Values estimated by a neural network for possibly hypothetical materials (not calculations):

CoNi5Ga3GeAs2 in Pmn21 by ML-r2SCAN => magnetization 0.007 T
Ag₆Au₂Sb in Immm by ML-r2SCAN => DOS at the Fermi level 0.274 per eV per atom